# Output of a DFT surrogate for known or invented materials (not first-principles results)

According to ML-r2SCAN, amorphous S oxynitride with 22% N (remark: a learned potential made the glass) has a form. energy of -1.63 eV per atom.
According to ML-r²SCAN+D3, non-crystalline gallium-antimony-tellurium-selenium (10 at.% Ga, 3 at.% Sb, 71 at.% Te and 16 at.% Se) (remark: a learned potential made the glass) has a form. energy of -0.04 eV per atom.
According to ML-r²SCAN+D3, amorphous As14Si6Se35Te45 (remark: a learned potential made the glass) has a form. energy of 0.01 eV per atom.
According to ML-r2SCAN, amorphous Si47Al43Ti10 oxide (remark: a learned potential made the glass) has a form. energy of -3.01 eV per atom.
According to ML-r2SCAN, amorphous Si73Y17La6Mg4 oxide (remark: a learned potential made the glass) has a form. energy of -3.11 eV per atom.
At the ML-r²SCAN+D3 level, non-crystalline germanium-silicon-selenium-sulfur (28 at.% Ge, 11 at.% Si, 27 at.% Se and 34 at.% S) (remark: a learned potential made the glass) shows a form. energy of -0.32 eV per atom.
According to ML-r²SCAN+D3, non-crystalline arsenic-tellurium-selenium (6 at.% As, 74 at.% Te and 20 at.% Se) (remark: a learned potential made the glass) has a form. energy of 0.10 eV per atom.
At the ML-r2SCAN level, amorphous Al49Sc28Si23 oxide (remark: a learned potential made the glass) shows a form. energy of -3.23 eV per atom.
At the ML-r²SCAN+D3 level, non-crystalline germanium-tellurium-selenium (14 at.% Ge, 76 at.% Te and 10 at.% Se) (remark: a learned potential made the glass) shows a form. energy of 0.07 eV per atom.
According to ML-r²SCAN+D3, non-crystalline germanium-silicon-tellurium (19 at.% Ge, 14 at.% Si and 67 at.% Te) (remark: a learned potential made the glass) has a form. energy of 0.05 eV per atom.
At the ML-r²SCAN+D3 level, non-crystalline germanium-silicon-selenium (18 at.% Ge, 9 at.% Si and 73 at.% Se) (remark: a learned potential made the glass) shows a form. energy of -0.20 eV per atom.
According to ML-r2SCAN, non-crystalline Al24.1Si16.1O43.1N16.8 (remark: a learned potential made the glass) has a form. energy of -2.45 eV per atom.
At the ML-r²SCAN+D3 level, non-crystalline gallium-germanium-arsenic-tellurium-sulfur (10 at.% Ga, 9 at.% Ge, 18 at.% As, 24 at.% Te and 39 at.% S) (remark: a learned potential made the glass) shows a form. energy of -0.19 eV per atom.
At the ML-r²SCAN+D3 level, non-crystalline silicon-arsenic-tellurium-selenium (12 at.% Si, 27 at.% As, 37 at.% Te and 24 at.% Se) (remark: a learned potential made the glass) shows a form. energy of -0.03 eV per atom.
According to ML-r²SCAN+D3, non-crystalline germanium-silicon-tellurium-selenium (8 at.% Ge, 20 at.% Si, 21 at.% Te and 51 at.% Se) (remark: a learned potential made the glass) has a form. energy of -0.22 eV per atom.
According to ML-r²SCAN+D3, non-crystalline arsenic-sulfur (41 at.% As and 59 at.% S) (remark: a learned potential made the glass) has a form. energy of -0.06 eV per atom.